ML estimates for materials that may not exist (not first-principles results)

| Formula | Space group | Method | Remark | Result |
|---|---|---|---|---|
| CuZn(110) coating on LiCl(001) | - | ML-r2SCAN+rVV10 with HSE06 band edges | - | Ec − EF at the interface 4.4 eV |
| ZrP5 | P2_1/m, #11 | ML-r2SCAN meta-GGA | - | modulus of rigidity 54 GPa |
| Cu15GePt14Rh2 | Cmmm, #65 | ML-r2SCAN meta-GGA | - | ΔHf -0.2 eV/atom |
| amorphous SiO2/HfO2 with an oxide layer of 50% B and 50% Sc, at 10.9×10¹⁴ cations/cm² | - | ML-r2SCAN meta-GGA | a learned potential made the glass; this method failed a lab check; the HfO2 is largely crystalline | change in threshold voltage -0.17 V |
| MgSe/Al0.5625Ga0.4375As interface, strained to CdS0.375Se0.625 (001) | - | ML-HSE06 + spin-orbit coupling | this method failed a lab check | conduction-band offset (Al0.5625Ga0.4375As minus MgSe) -0.3 eV |
| Cd2AlGe2P5 | P2_1, #4 | ML-HSE06 hybrid DFT | - | estimated electronic band gap 2.0 eV |
| Na4Li8O9 | I-4c2 | ML-r2SCAN meta-GGA | - | mh* 5 mₑ |
| monoclinic gadolinium aluminum borate | C2, #5 | ML-r2SCAN meta-GGA | - | electronic dielectric constant 3.1 |
| amorphous S-Te-Ge-Sb (35 at.% Te, 13 at.% Ge and 12 at.% Sb, balance S) | - | an ML model of a learned potential | - | mass density ρm 4.3 g/cm^3 |
| F-43m GaAs(111)B on P42/mnm ZnF2(110) | - | ML-r2SCAN+rVV10 | this method failed a lab check | ideal work of separation (W_sep) 0.6 J/m2 |
| amorphous B43Si29Al28 oxide | - | ML-r2SCAN+rVV10 | a learned potential made the glass | Young modulus 55 GPa |
| Ag2CuPS4 | I-4, #82 | ML-r2SCAN+rVV10 | without LO-TO splitting | highest-frequency Γ mode without LO–TO splitting 488 cm⁻¹ |